Surrogate-model predictions

Task: estimate the surrogate r²SCAN+rVV10 result for Fm-3m Au(110) on P-6m2 WN(0001).
Answer: work of separation 3.39 J/m²

Task: estimate the surrogate r²SCAN+rVV10 result for a film of tetragonal InGaSb2(100) [zincblende (110)] on cubic FeSi(110).
Answer: work of separation 2.14 J/m²

Q: What does surrogate r²SCAN+rVV10 give for a film of hexagonal HfB2(11-20) on cubic LaNi2(100)?
A: The work of separation is 4.05 J/m².

Task: estimate the surrogate r²SCAN+rVV10 result for a film of rhombohedral Sb(0001) on cubic LuS(100).
Answer: work of separation 0.9 J/m²

Q: What does surrogate r²SCAN+rVV10 give for R-3m YOF(0001) on P63/mmc ScAl3C3(0001)?
A: The work of separation is 1.11 J/m².

Task: estimate the surrogate r²SCAN+rVV10 result for P4/mmm CoPt(001) on P-3m1 Ge2Sb2Te5(0001) (remark: this method failed a lab check: work of separation).
Answer: work of separation 1.92 J/m²

Task: estimate the surrogate r²SCAN+rVV10 result for Pnma Pt3Ge2(100) on P21/c LaVO4(001) (remark: this method failed a lab check: work of separation).
Answer: work of separation 0.93 J/m²

Task: estimate the surrogate r²SCAN+rVV10 result for Si-ended W5Si3-type Mo5Si3(110) covered by Ca(001) (remark: this method has passed no lab check, and failed one on pairs that react).
Answer: work of separation 2.18 J/m²

Task: estimate the surrogate r²SCAN+rVV10 result for a film of cubic PtSn2(111) on α-B6O(10-11) (remark: this method failed a lab check: work of separation).
Answer: work of separation 1.96 J/m²

Q: What does surrogate r²SCAN+rVV10 give for a film of β-W(100) on orthorhombic Ag2O3(010) (remark: this method failed a lab check: work of separation)?
A: The work of separation is 8.21 J/m².

Q: What does surrogate r²SCAN+rVV10 give for a film of cubic BeS(111)B on trigonal Hf2N2S(0001)?
A: The work of separation is 1.34 J/m².

Task: estimate the surrogate r²SCAN+rVV10 result for a film of body-centered tetragonal In(001) on cubic SiC2N4(100) (remark: this method failed a lab check: work of separation).
Answer: work of separation 0.65 J/m²

Task: estimate the surrogate r²SCAN+rVV10 result for a film of tetragonal AgAuF4(112) on cubic CeO2(111).
Answer: work of separation 0.73 J/m²

Task: estimate the surrogate r²SCAN+rVV10 result for C2/m Al2O3(100) on P-43m Cu3TaSe4(100).
Answer: work of separation 0.53 J/m²

Task: estimate the surrogate r²SCAN+rVV10 result for a film of monoclinic Ba3As14(010) on rock-salt KI(110).
Answer: work of separation 0.32 J/m²

Task: estimate the surrogate r²SCAN+rVV10 result for olivine-type BeAl2O4(100) covered by Pb(111) (remark: this method failed a lab check: a work of adhesion's change between two substrates).
Answer: work of separation 0.84 J/m²

Q: What does surrogate r²SCAN+rVV10 give for a film of cubic TaC(100) on trigonal ZrS2(0001) (remark: this method failed a lab check: work of separation)?
A: The work of separation is 0.96 J/m².

Q: What does surrogate r²SCAN+rVV10 give for Fm-3m PbTe(111) on I41/a SrMoO4(112)?
A: The work of separation is 0.29 J/m².

Q: What does surrogate r²SCAN+rVV10 give for a film of B2 VTc(100) on cubic CdF2(110) (remark: this method failed a lab check: work of separation)?
A: The work of separation is 2.44 J/m².

Q: What does surrogate r²SCAN+rVV10 give for a film of CsCl-type SmRh(110) on cubic Nb3Al2C(110)?
A: The work of separation is 3.25 J/m².

Q: What does surrogate r²SCAN+rVV10 give for a film of hexagonal YGa2(0001) on hexagonal Ta2GaC(0001)?
A: The work of separation is 3.9 J/m².

Q: What does surrogate r²SCAN+rVV10 give for a film of cubic Nb3Pt(111) on C15 HfMo2(100)?
A: The work of separation is 4.86 J/m².

Q: What does surrogate r²SCAN+rVV10 give for a film of hexagonal Be(0001) on cubic LaCd(111)?
A: The work of separation is 2.32 J/m².

Task: estimate the surrogate r²SCAN+rVV10 result for a film of cubic RhSi(110) on fcc Pd(111).
Answer: work of separation 3.87 J/m²